{"formula": "La2Ce2Mo4C3O3", "sg": "Pm, no. 6", "xc": "ML-r2SCAN meta-GGA", "plasma frequency [eV]": 2.27}
{"formula": "La2HfOsO6", "sg": "P21/c, no. 14", "case": "(110) facet", "xc": "ML-r2SCAN meta-GGA", "surface energy [J/m²]": 1.47}
{"formula": "diphosphorus pentoxide", "sg": "C2221, no. 20", "xc": "ML-r2SCAN, quasi-harmonic to first order", "mean linear thermal expansion at 300 K by r2SCAN [10⁻⁶/K]": 6.9}
{"formula": "NS", "sg": "P21/c", "case": "at 300 K", "xc": "ML-r2SCAN+rVV10", "isotopically pure lattice thermal conductivity [W/(m K)]": 1.43}
{"formula": "La6As2Te3Se", "sg": "C2/m, no. 12", "xc": "ML-r2SCAN+rVV10", "plasma frequency [eV]": 3.03}
{"formula": "amorphous Sr42B30Bi28 oxide", "xc": "ML-r2SCAN with HSE06's shift", "remark": "a learned potential made the glass; this method failed a lab check", "estimated Tauc gap [eV]": 3.69}
{"formula": "NiZnGe", "sg": "P4/nmm", "xc": "ML-HSE06 hybrid DFT", "estimated band gap [eV]": 0.00}
{"formula": "Fe12CoGe3", "sg": "Pm-3m, no. 221", "xc": "ML-DFT (PBEsol)", "phonon-limited resistivity at 300 K [μΩ cm]": 26.9}
{"formula": "amorphous Si96Ba4 oxynitride with 6% N", "xc": "ML-r2SCAN+rVV10", "remark": "a learned potential made the glass", "formation energy [eV/atom]": -2.84}
{"formula": "MgPdO3", "sg": "R-3, no. 148", "case": "(01-12) facet, from the bulk band edges", "xc": "ML-HSE06 hybrid DFT", "ionization energy [eV]": 7.27}
{"formula": "PtCr(NH3)4O4", "sg": "I41/amd, no. 141", "xc": "ML-r2SCAN+rVV10", "electron effective mass [electron masses]": 5.7}
{"formula": "Ba2CeO4", "sg": "Pbam, no. 55", "xc": "ML-r2SCAN+rVV10", "remark": "without LO-TO splitting", "highest zone-center phonon [cm⁻¹]": 536}
{"formula": "Ba2Ti3O8", "sg": "C2/m, no. 12", "case": "V_Ti center, in the growth that favours it most", "xc": "ML-r2SCAN+rVV10 with HSE06 band edges", "remark": "further charges may be stable", "formation energy with Fermi level in mid gap [eV]": 2.70}
{"formula": "V5Si3/GaN (000-1) Schottky contact", "xc": "ML-r2SCAN meta-GGA", "interface energy [J/m²]": 2.19}
{"formula": "Se0.66Sb0.19Ge0.15 glass", "xc": "ML-r2SCAN meta-GGA", "remark": "a learned potential made the glass", "static dielectric constant": 14.2}
{"formula": "film of Nb3Sc on a-ZrO2", "xc": "ML-r2SCAN meta-GGA", "remark": "a learned potential made the glass; this method failed a lab check", "effective work function [eV]": 3.71}
{"formula": "Lu2TaMnSn2", "sg": "R-3m", "case": "neutral Sn vacancy, Sn-rich", "xc": "ML-r2SCAN meta-GGA", "formation energy [eV]": 3.48}
{"formula": "ScInB", "sg": "P-3m1, no. 164", "case": "(0001) facet", "xc": "ML-r2SCAN meta-GGA", "work function [eV]": 4.18}
{"formula": "In2AlAs3", "sg": "Cc, no. 9", "case": "Ge_As center, in the growth that favours it most", "xc": "ML-r2SCAN with HSE06 band edges", "remark": "further charges may be stable", "formation energy with Fermi level in mid gap [eV]": 0.68}
{"formula": "P63/mmc NiSb(10-11) on I41/amd TiO2(101)", "xc": "ML-r2SCAN+rVV10 with HSE06 band edges", "remark": "this method failed a lab check", "electron barrier [eV]": 0.19}
{"formula": "Hf2Pd on AlSb(110)", "xc": "ML-r2SCAN meta-GGA", "interface energy [J/m²]": 0.52}
{"formula": "CaZn3Ni3Hg3Se10", "sg": "Cc", "xc": "ML-r2SCAN+rVV10", "static dielectric constant": 14.6}
{"formula": "NiInAs", "sg": "Pmn21, no. 31", "xc": "ML-r2SCAN meta-GGA", "plasma frequency [eV]": 4.36}
{"formula": "PtSn/GaN (000-1) Schottky contact", "xc": "ML-r2SCAN meta-GGA", "interface energy [J/m²]": 1.67}
{"formula": "Cu3Ga3Te4Se2", "sg": "C2, no. 5", "case": "S_Se center, in the growth that favours it most", "xc": "ML-r2SCAN+rVV10 with HSE06 band edges", "remark": "further charges may be stable", "formation energy with Fermi level in mid gap [eV]": 0.12}
{"formula": "ScPd3/In2AsP (001) Schottky contact", "xc": "ML-r2SCAN with HSE06 band edges", "remark": "this method failed a lab check", "electron barrier [eV]": -0.09}
{"formula": "Mo3Ga on ZnSe(001)", "xc": "ML-r2SCAN meta-GGA", "interface energy [J/m²]": 1.55}
{"formula": "LaB2O4Br", "sg": "P-1", "xc": "ML-r2SCAN meta-GGA", "hole mass [m_e]": 1.88}
{"formula": "monolayer ZrS2 on a VN (100) electrode", "xc": "ML-r2SCAN+rVV10 with HSE06 band edges", "remark": "this method failed a lab check", "electron barrier [eV]": 0.31}
{"formula": "rutile IrO2 (101)/tetragonal Ba2ZrO4 (001) interface, fit 2", "xc": "ML-r2SCAN+rVV10 with HSE06 band edges", "remark": "this method failed a lab check", "electron barrier [eV]": 2.13}
{"formula": "Sr4As2Se", "sg": "I-42d, no. 122", "case": "neutral V_Se center, Se-rich", "xc": "ML-r2SCAN meta-GGA", "formation energy [eV]": 5.04}
{"formula": "Sr3Ca3Ni2O8", "sg": "R3m, no. 160", "case": "(11-20) facet", "xc": "ML-r2SCAN meta-GGA", "surface energy [J/m²]": 1.05}